Machine-learning estimates, not calculations

Within surrogate r2SCAN+rVV10, Fm-3m Al(111) grown on Fm-3m Na2Te(110) (remark: this method failed a lab check: work of separation) is found to have an ideal work of separation (W_sep) of 0.48 J/m². Fm-3m LaS(100) grown on I-42d AgAlSe2(101) was studied in surrogate r2SCAN+rVV10 (remark: this method failed a lab check: work of separation), where its ideal work of separation (W_sep) equals 1.03 J/m². Ir(111) on HfC(001) (rock salt structure) was studied in surrogate r2SCAN+rVV10 (remark: this method has passed no lab check, and failed one on pairs that react), where its separation work equals 3.65 J/m². Fd-3m MgAl2O4(111) on Ibam SiSe2(100) was studied in surrogate r2SCAN+rVV10, where its ideal work of separation (W_sep) equals 0.58 J/m². Im-3m Mo(100) on Fm-3m ScSb(100) was studied in surrogate r2SCAN+rVV10, where its ideal work of separation (W_sep) equals 2.69 J/m². Within surrogate r2SCAN+rVV10, P63mc CdSe(0001)A on R-3c Al2O3(0001) is found to have an ideal work of separation (W_sep) of 0.61 J/m². Within surrogate r2SCAN+rVV10, Ti(0001) on Al2SiO5(001) (andalusite structure) (remark: this method failed a lab check: a work of adhesion's change between two substrates) is found to have a separation work of 2.17 J/m². Within surrogate r2SCAN+rVV10, R-3c LaCuO3(10-14) grown on Pm-3m TiTc(110) is found to have an ideal work of separation (W_sep) of 5.37 J/m². Within surrogate r2SCAN+rVV10, R3m NiS(02-21) on R3m GeTe(11-20) (remark: this method failed a lab check: work of separation) is found to have an ideal work of separation (W_sep) of 0.76 J/m². I-43d Cu15Si4(110) grown on P63/mmc Tc(10-11) was studied in surrogate r2SCAN+rVV10, where its ideal work of separation (W_sep) equals 4.55 J/m². Within surrogate r2SCAN+rVV10, I4/m Hf5Te4(100) on R-3m Sb(0001) is found to have an ideal work of separation (W_sep) of 0.39 J/m². Fm-3m YSb(100) on Fm-3m TaC(100) was studied in surrogate r2SCAN+rVV10, where its ideal work of separation (W_sep) equals 1.07 J/m². Within surrogate r2SCAN+rVV10, Pm-3n V3Si(111) grown on P-6m2 MoP(10-11) is found to have an ideal work of separation (W_sep) of 4.13 J/m². Pm-3m TmTl(110) on P21/c MoO2(100) was studied in surrogate r2SCAN+rVV10, where its ideal work of separation (W_sep) equals 2.52 J/m². Within surrogate r2SCAN+rVV10, Fm-3m CoO(100) grown on Pn-3m SiC2N4(100) is found to have an ideal work of separation (W_sep) of 1.24 J/m². Within surrogate r2SCAN+rVV10, Fm-3m Pb(110) on Pm-3m NbO(100) is found to have an ideal work of separation (W_sep) of 2.1 J/m². Within surrogate r2SCAN+rVV10, C2/c BiVO4(11-1) grown on Pmc21 AlGaN2(010) [wurtzite (10-10)] is found to have an ideal work of separation (W_sep) of 1.12 J/m². Cmce Ga(111) grown on Fm-3m TaC(100) was studied in surrogate r2SCAN+rVV10, where its ideal work of separation (W_sep) equals 1.47 J/m². Within surrogate r2SCAN+rVV10, Fm-3m Pt(111) grown on P212121 ZnO2H2(010) (remark: this method failed a lab check: work of separation) is found to have an ideal work of separation (W_sep) of 1.48 J/m². Within surrogate r2SCAN+rVV10, Cmc21 K2S3(110) grown on R-3m RbSmS2(0001) is found to have an ideal work of separation (W_sep) of 0.48 J/m². I4/mcm Fe2B(001) grown on Pnma IrGe(001) was studied in surrogate r2SCAN+rVV10, where its ideal work of separation (W_sep) equals 3.35 J/m². Within surrogate r2SCAN+rVV10, P-3m1 Ag2F(10-10) on P4/nmm LaOBr(001) (remark: this method failed a lab check: work of separation) is found to have an ideal work of separation (W_sep) of 0.62 J/m². Within surrogate r2SCAN+rVV10, P4/mmm FePt(101) grown on Fm-3m TiN(100) is found to have an ideal work of separation (W_sep) of 2.01 J/m². P6/mmm LaGa2(10-12) on P6/mmm NdGa2(10-12) was studied in surrogate r2SCAN+rVV10, where its ideal work of separation (W_sep) equals 3.01 J/m².